The following values are all machine-learning estimates of the named functional's results, rather than calculations or measurements. Some random noise has been added.

The stepwise interstitial binding energy for silicon containing an extra Na atom between lattice sites attached to a vacancy with two Bi on neighbouring lattice sites (remark: all defects neutral), according to surrogate HSE06, is 1.64 eV.
System: Fe at an interstitial site trapped by a vacancy decorated with one Si on adjacent substitutional sites in germanium; functional: surrogate HSE06; interstitial binding energy (relative to the existing neutral cluster and a distant neutral interstitial, positive if bound): about 4.4 eV.
If you need the defect binding energy (pair and separate parts all uncharged, positive means bound) for the C_O substitutional defect immediately neighbouring a single vanadium atom replacing Sn in rutile SnO2, surrogate HSE06 gives 1.7 eV.
[surrogate HSE06] The complex binding energy (sum of the two neutral formation energies minus that of the neutral pair) for the first-neighbour pair formed by substitutional N on the S site and N substituting for S in bulk 2H-WS2 is 0.7 eV.
The surrogate HSE06 number for the binding energy of one O atom in an interstitial position and a single Pd atom replacing Ge in adjacent positions in the SiGe, ordered as zinc blende (the real alloy is random) lattice (remark: all defects neutral) is 0.51 eV.
Note on one Cr atom in an interstitial position added to the vacancy-centred Bi2V cluster in Ge: incremental binding energy (separate cluster and interstitial minus the combined complex, all neutral) with surrogate HSE06 is 2.2 eV.
Evaluating the neutral-pair binding energy for Ti at a site normally held by Ga paired with an extra Ag atom between lattice sites at nearest-neighbour distance in GaAs with surrogate HSE06 gives about 1.2 eV.
Surrogate r2SCAN predicts the segregation energy (dopant energy at the best interface site minus that inside the semiconductor) for Zn on the Si sublattice located at the Si(001)/ScIn3 boundary (remark: an idealized interface) to be -2.15 eV.
Our surrogate r2SCAN+rVV10 estimate of the work of separation for the Sb(0001)/B-ended aluminium diboride-type ScB2(11-21) junction incorporating S impurities at 6.7e14 cm⁻² (remark: this method has passed no lab check, and failed one on pairs that react) is about 0.23 J/m².
Within surrogate r2SCAN, the segregation energy (minimum dopant energy over interface sites minus its energy within the semiconductor) for an interface between Co and Ge(110) containing Mg at a site normally held by Ge (remark: an idealized interface) comes to -2.4 eV.
